Machine-learning estimates, not calculations

compound; functional; remark; interfacial work of separation [J/m^2]
Pm-3n Nb3Ge(110) on P3121 GeO2(10-11); estimated r2SCAN+rVV10; this method failed a lab check: work of separation; 3.23
P63/mmc Hf(0001) on Fm-3m Rh(110); estimated r2SCAN+rVV10; -; 6.28
Ru(10-10) (P63/mmc)/Ta2Ni(110) (I4/mcm) stack; estimated r2SCAN+rVV10; -; 6.67
Pm-3m TmAu(100) on P63/mmc K3As(0001); estimated r2SCAN+rVV10; this method failed a lab check: work of separation; 0.94
Pt3Si(11-1) (C2/m)/GaPO4(10-10) (P3121) stack; estimated r2SCAN+rVV10; this method failed a lab check: work of separation; 0.74
Ce(111) on top of WO3(010); estimated r2SCAN+rVV10; this method failed a lab check: a work of adhesion's change between two substrates; 3.06
Pb(110) (Fm-3m)/Zn(0001) (P63/mmc) stack; estimated r2SCAN+rVV10; -; 0.94
P4/mmm NbRu(101) on Pm-3m BaMoO3(100); estimated r2SCAN+rVV10; -; 3.07
MnSb(10-10) (P63/mmc)/Cr2AlC(0001) (P63/mmc) stack; estimated r2SCAN+rVV10; -; 3.15
NiAl(110) on top of MgF2(101); estimated r2SCAN+rVV10; this method failed a lab check: a work of adhesion's change between two substrates; 0.52
P63/mmc Mg(0001) on Pm-3m BaMoO3(100); estimated r2SCAN+rVV10; -; 1.61
Ti5Si3(10-10) (P63/mcm)/Rb2S3(010) (Cmc21) stack; estimated r2SCAN+rVV10; this method failed a lab check: work of separation; 3.3
I4/mmm WSi2(001) on Cmcm CaPtO3(001); estimated r2SCAN+rVV10; this method failed a lab check: work of separation; 2.01
TiAl(110) (P4/mmm)/MoSi2(101) (I4/mmm) stack; estimated r2SCAN+rVV10; -; 3.3
Zr3O(0001) (R-3c)/CdAs2(110) (I4122) stack; estimated r2SCAN+rVV10; this method failed a lab check: work of separation; 2.84
Cmcm CaTi2O4(010) on I4/mcm Ta2Si(101); estimated r2SCAN+rVV10; -; 2.48
Pt2Si3(0001) (P63/mmc)/WSe2(0001) (P63/mmc) stack; estimated r2SCAN+rVV10; this method failed a lab check: work of separation; 0.73
LaYO3(100) (Pnma)/RbN3(112) (I4/mcm) stack; estimated r2SCAN+rVV10; -; 0.86
Ir2Si(001) (Pnma)/LaRu2(100) (Fd-3m) stack; estimated r2SCAN+rVV10; -; 3.79
V3B4(001) (Immm)/6H SiC(10-10) stack; estimated r2SCAN+rVV10; this method failed a lab check: work of separation; 5.01
Li(110) on top of Nb-terminated Nb2AlC(0001); estimated r2SCAN+rVV10; this method has passed no lab check, and failed one on pairs that react; 2.4
Cmmm Ta5B6(010) on P-3m1 SnS2(0001); estimated r2SCAN+rVV10; this method failed a lab check: work of separation; 1.97
ZnSe(100) (F-43m)/SrTiN2(001) (P4/nmm) stack; estimated r2SCAN+rVV10; -; 1.24
Ta2C(0001) (P-3m1)/Ho(10-11) (P63/mmc) stack; estimated r2SCAN+rVV10; -; 3.35
Pm-3m ThRh3(111) on Pm-3m RuAl(110); estimated r2SCAN+rVV10; -; 3.93
Al(111) on top of W-terminated W2B(001); estimated r2SCAN+rVV10; this method has passed no lab check, and failed one on pairs that react; 4.41
P63/mmc Be(10-11) on Pmna PdP2O6(210); estimated r2SCAN+rVV10; this method failed a lab check: work of separation; 2.26
Pt(100) (Fm-3m)/Bi2O3(010) (P21/c) stack; estimated r2SCAN+rVV10; this method failed a lab check: work of separation; 1.1
Ni(111) on top of V-terminated SrVO3(001); estimated r2SCAN+rVV10; this method has passed no lab check, and failed one on pairs that react; 1.8
Cd(10-10) (P63/mmc)/Y2BiO2(103) (I4/mmm) stack; estimated r2SCAN+rVV10; -; 0.83
SrRuO3(010) (Pnma)/HfSiS(001) (P4/nmm) stack; estimated r2SCAN+rVV10; -; 0.74
Ti5Te4(100) (I4/m)/LuMg(110) (Pm-3m) stack; estimated r2SCAN+rVV10; -; 1.23